At the ML-DFT (r2SCAN) level, Ca3Ni6BiTe2Pd20 (I4/mmm, no. 139) shows a bulk modulus K of 131 GPa. According to ML-r²SCAN+rVV10, rubidium metasilicate (P4/mmm, no. 123) has a bulk modulus K of 47.2 GPa. At the ML-r²SCAN+rVV10 level, Zn3AsP (I4_1/acd, no. 142) shows a bulk modulus K of 70 GPa. At the ML-DFT (r2SCAN) level, SrLaIn2 (P4/mmm, no. 123) shows a bulk modulus K of 39.7 GPa.